This document contains no calculations or measurements, only machine-learned estimates of what each named method would give. Some random noise has been added.

The predicted pair binding energy for Br occupying one O site and a single Ag interstitial on neighbouring sites in crystalline InGaZnO4, with Ga and Zn ordered in rows (remark: all defects neutral), using estimated HSE06, is -0.3 eV.
For the pair binding energy (energy of the isolated neutral defects minus that of the neutral pair) for the vanadium-on-Mo substitution and one Cl atom in an interstitial position in adjacent positions in the MoS2 (P63/mmc) lattice, the estimated HSE06 value is 0.22 eV.
The estimated HSE06 result for the complex binding energy (sum of the two neutral formation energies minus that of the neutral pair) of the 1NN complex of F at a site normally held by O with Nb at an interstitial site in monoclinic ZrO2 is about -0.34 eV.
Modelling a defect pair in InP with Ti at an interstitial site next to a single Y atom replacing In with estimated HSE06, one finds that the pair stabilization energy (energy saved by combining two neutral defects into a neutral complex) is about 0.9 eV.
According to estimated HSE06, the neutral-pair binding energy (positive when the pair is more stable than its separate neutral parts) for substitutional Y on the B site and an extra Ag atom between lattice sites side by side in BAs (F-43m) equals 1.8 eV.
For the complex binding energy (sum of the two neutral formation energies minus that of the neutral pair) of the first-neighbour pair formed by O at an interstitial site and the Bi_O substitutional defect in cuprite Cu2O, estimated HSE06 yields 0.8 eV.
For Mo at an interstitial site in the first coordination shell of interstitial Ta in ZrO2, the neutral binding energy (referenced to the two isolated neutral defects, positive if pairing is favoured) expected from estimated HSE06 is 0.4 eV.
